The following values are all machine-learning estimates of the named functional's results, rather than calculations or measurements. Some random noise has been added.

ML-estimated HSE06 neutral complex binding energy for a pair of adjacent defects in anatase TiO2 comprising the Cl_i defect and one Zn atom in an interstitial position: 3.33 eV.
For a single Nb interstitial at the plane of contact between ZrSi (FeB type) and Si(110) (remark: an idealized interface), we find the ML-estimated r2SCAN best-site segregation energy (interface minus semiconductor interior) to be about -2.29 eV.
The value we adopt for the ML-estimated HSE06 binding energy (neutral pair relative to its separate neutral parts, positive if bound) of one S atom in an interstitial position in the first coordination shell of the Sr-on-Hf substitution in HfO2 (P21/c) is 3.1 eV.
Within the ML-estimated HSE06 approximation, the defect-pair binding energy (all species neutral, positive for attraction) for a single F interstitial adjacent to one Zr atom in an interstitial position in rutile TiO2 takes the value 3.8 eV.
Within the ML-estimated HSE06 approximation, the association energy (energy released on pairing, with all species neutral) for bulk 2H-WS2 with the Ru_W substitutional defect sitting right next to an extra Al atom between lattice sites takes the value 1.4 eV.
The ML-estimated HSE06 result for the neutral complex binding energy of a single Ni interstitial and an extra Cl atom between lattice sites on neighbouring sites in Sc2O3 is 3.97 eV.
Using ML-estimated r2SCAN, we find that the bulk-to-interface segregation energy for a single Cl interstitial at the plane of contact between Cr (bcc) and SiGe(001) (remark: an idealized interface) is about -2.2 eV.
For C on the Si sublattice at the junction of amorphous Ga0.7La0.3O1.5 and Si(001) (remark: an idealized interface; a learned potential made the glass), the ML-estimated r2SCAN segregation energy (best interface site versus semiconductor bulk, negative values favour pile-up) is -1.05 eV.
For NiAl(110) on ZrC(001) (rock salt structure) with 7.5 atoms of O per square nanometre between them (remark: not checked against measurements), ML-estimated r2SCAN gives the relaxed separation work (lower of the values for leaving the impurity on the film or on the substrate) as 0.4 J/m².
For Fe2P-type Pd2Si(11-21) coated with Sb(0001), with 1.71 ML of B at the boundary (remark: this method has passed no lab check, and failed one on pairs that react), the work of separation at the ML-estimated r2SCAN+rVV10 level of theory is 0.52 J/m².
With exchange and correlation described by ML-estimated HSE06, the pairwise binding energy for a vacant O site and Sb at a site normally held by O on neighbouring sites in orthorhombic Si2N2O (remark: all defects neutral) is 2.13 eV.
Result for GaAs (F-43m) containing one B atom in an interstitial position and Ge on the Ga sublattice as nearest neighbours, ML-estimated HSE06 level, pair stabilization energy (energy saved by combining two neutral defects into a neutral complex): 1.0 eV.
Going by ML-estimated HSE06, the total neutral-cluster binding energy for the vacancy-dopant cluster CGaV in silicon should be 1.8 eV.
For the work of separation of an overlayer of Cu(001) on polar orthorhombic hafnia-type HfO2(110) with an amount of Cl equivalent to 0.17 ML at the buried interface (remark: not checked against measurements), ML-estimated r2SCAN yields 0.34 J/m2.
For the 1NN complex of an extra Ni atom between lattice sites with Ru substituting for Ge in SiGe (F-43m) (remark: all defects neutral), we find the ML-estimated HSE06 defect-defect binding energy to be 1.31 eV.
Applied to a complex of interstitial Pd and Au on the Ge sublattice at nearest-neighbour separation in SiGe (F-43m), ML-estimated HSE06 gives the defect-pair binding energy (all species neutral, positive for attraction) as 1.2 eV.
